A fitted model's guesses for materials that may not exist.

- LaNbAsO (P4/nmm): ML-DFT-r2SCAN plasma frequency 3.00 eV
- ScC3Bi4 (I4/m): ML-r²SCAN+rVV10, from the Fermi surface mean plasma frequency 4.41 eV
- Y3Cu2Sn4 (C2/m): ML-DFT-r2SCAN plasma frequency 3.03 eV
- CuTi3S6 (R-3): ML-DFT-r2SCAN plasma frequency 2.44 eV
- Y7Ga2Te2 (Imm2): ML-r²SCAN+rVV10 plasma frequency 1.59 eV
- ScHfZn (I4mm): ML-DFT-r2SCAN plasma frequency 3.27 eV
- Ba5Mg (Cmmm): ML-r²SCAN, from the Fermi surface mean plasma frequency 1.87 eV
- Sc6Mg2Ga (Immm): ML-DFT-r2SCAN plasma frequency 1.50 eV
- Hf3Ga11 (Immm): ML-DFT-r2SCAN plasma frequency 4.31 eV
- Ge2ScAl3 (P4/mmm): ML-DFT-r2SCAN plasma frequency 6.77 eV
- Mg21Ti3Au8 (Cmc2_1): ML-DFT-r2SCAN plasma frequency 2.45 eV
- ordered La8Al0.5Ga0.5Sn3 (R-3m): ML-DFT-r2SCAN plasma frequency 1.78 eV
- Y3ZnB3Pd12Au12 (Cc): ML-DFT-r2SCAN plasma frequency 3.24 eV
- Zr2ZnCo2CO2 (P3m1): ML-DFT-r2SCAN plasma frequency 2.20 eV
- MoIr5 (Cmmm): ML-DFT-r2SCAN plasma frequency 6.02 eV
- Ba6Ag2N (P2_1/c): ML-r²SCAN, from the Fermi surface mean plasma frequency 1.38 eV
- ErFe2Al2C (P4/mmm): ML-DFT-r2SCAN plasma frequency 2.77 eV
- ScZrInB3 (P-3m1): ML-DFT-r2SCAN plasma frequency 3.90 eV
- Tb8Ta2IrSe14 (Immm): ML-DFT-r2SCAN plasma frequency 1.57 eV
- NiMo2W2C2S4 (P2/m): ML-DFT-r2SCAN plasma frequency 2.07 eV
- MnGa2SnAu3S8 (C2/c): ML-DFT-r2SCAN plasma frequency 0.97 eV
- SrMgZr2Ga2Cu9Rh2 (R3m): ML-DFT-r2SCAN plasma frequency 3.14 eV
- InGa7Fe5Co35 (P-62m): ML-DFT-r2SCAN plasma frequency 4.40 eV
- SrLaCe6Y3Ag18 (P6/mmm): ML-DFT-r2SCAN plasma frequency 2.66 eV
- Zr3Ti5W3 (Pm): ML-DFT-r2SCAN plasma frequency 2.57 eV
- Ti2Ta4Mn3C3 (P-42m): ML-DFT-r2SCAN plasma frequency 2.29 eV
- Sc2FeFGe (P4/mmm): ML-DFT-r2SCAN plasma frequency 2.83 eV
- AlSn2Bi (Pmmn): ML-r²SCAN+rVV10, from the Fermi surface mean plasma frequency 6.64 eV
- Ti3InBiN (P-3m1): ML-DFT-r2SCAN plasma frequency 3.22 eV
- Sr2AgSi (Im-3m): ML-DFT-r2SCAN plasma frequency 3.42 eV
- Gd2Si8Ni3Pd (I-4m2): ML-DFT-r2SCAN plasma frequency 3.37 eV
- SrY2ScGa2PdRh (Imm2): ML-DFT-r2SCAN plasma frequency 2.80 eV